# Surrogate-model predictions for possibly hypothetical materials (not first-principles results)

According to ML-DFT-r2SCAN, Zr74Cu26 glass (at.%) (remark: a learned potential made the glass) has an energy of formation from the elements of 0.03 eV per atom.
At the ML-r2SCAN+rVV10 level, amorphous O (ρ = 2.484 g/cm³) (remark: a learned potential made the glass) shows an energy of formation from the elements of -0.66 eV per atom.